Task: estimate the ML-r2SCAN+rVV10 result for the TaB(111)–Co(0001) interface (remark: this method failed a lab check).
Answer: work of separation 4.67 J/m²

Task: estimate the ML-r2SCAN+rVV10 result for Fe(110) on Ti2N(110) (anti-rutile structure) (remark: this method failed a lab check).
Answer: work of separation 3.57 J/m²

Q: What does ML-r2SCAN+rVV10 give for Rh(111) on Ti-ended CaTiO3(010) (orthorhombic perovskite structure) (remark: this method failed a lab check)?
A: The work of separation is 1.66 J/m².

Q: What does ML-r2SCAN+rVV10 give for the B-terminated MoB₂(0001)–Cr(110) interface (remark: this method failed a lab check)?
A: The work of separation is 4.83 J/m².